Predictions of a model fitted to DFT for possibly hypothetical materials (not first-principles results).

With ML-DFT-r2SCAN, we obtain for Y2Hf6MgMnN9 (space group Cm) a modulus of rigidity (G) of 150 GPa.
With ML-DFT-r2SCAN, we obtain for Si0.37Al0.33B0.3Ox glass (remark: a learned potential made the glass) a zero-frequency dielectric constant of 4.68.